{"formula": "CoAl(110) bonded to La2SiO5(−101)", "xc": "ML-r2SCAN+rVV10 with HSE06 band edges", "electron injection barrier [eV]": 2.7}
{"formula": "Tl2SiTe3", "sg": "Pnma, No. 62", "xc": "ML-r2SCAN+rVV10", "average electron effective mass [m_e]": 0.4}
{"formula": "KTaxNb1−xO3 (x = 0.5)/KNbO3 heterojunction, pseudomorphic on BiInO3(001)", "xc": "an ML model of a dielectric-dependent hybrid+SOC", "remark": "this method failed a lab check", "conduction band offset ΔEc (positive if lower in the first layer) [eV]": -0.3}
{"formula": "Rb2Fe2O(AsO4)2", "sg": "Pnma, No. 62", "xc": "ML-r2SCAN+U+rVV10 and HSE06", "static dielectric constant": 10}
{"formula": "glassy Al2O3-SiO2-Ta2O5 (44.8 mol% Al2O3 and 4.5 mol% Ta2O5, balance SiO2)", "xc": "ML-r2SCAN", "remark": "a learned potential made the glass", "energy of formation [eV per atom]": -3.0}
{"formula": "LaGaxSc1−xO3 (x = 0.75)/SrZrO3 heterojunction, pseudomorphic on LaAlO3(001)", "xc": "an ML model of a dielectric-dependent hybrid+SOC", "remark": "this method failed a lab check", "conduction band offset ΔEc (positive if lower in the first layer) [eV]": -1.0}
{"formula": "glassy Al2O3/B2O3-doped SiO2 (12.4 mol% Al2O3 and 5.9 mol% B2O3)", "xc": "ML-r2SCAN+rVV10", "remark": "a learned potential made the glass", "material density [g cm⁻³]": 2.3}
{"formula": "TaAs2", "sg": "Pnma, No. 62", "case": "(100) surface", "xc": "an ML model of the study of adsorption in HSE06 (starting from r2SCAN's structures)", "adsorption energy E_ads of OH calculated with the HSE06 hybrid functional [eV]": -0.6}
{"formula": "La2YMg9", "sg": "R-3m", "xc": "ML-r2SCAN", "free-carrier plasma frequency [eV]": 3.1}
{"formula": "MnScAlO4", "sg": "Pnma", "xc": "ML-r2SCAN+U, with HSE06's ε∞", "static dielectric constant": 14}
{"formula": "amorphous La31Hf31Cu22Zr16 oxynitride with 34% N", "xc": "ML-r2SCAN+rVV10", "remark": "a learned potential made the glass", "formation energy E_f [eV per atom]": -2.7}
{"formula": "Ni(111) bonded to Mo-ended MoB2(0001)", "xc": "ML-r2SCAN+rVV10", "remark": "this method failed a lab check", "ideal work of separation (W_sep) [J/m²]": 5.1}